Estimates for ideal, clean interfaces

With ML-predicted r2SCAN+rVV10, we obtain for Cd (0001)/SnO2 (101) (remark: this method failed a lab check: a work of adhesion's change between two substrates) an interface separation energy of 1.15 J/m2.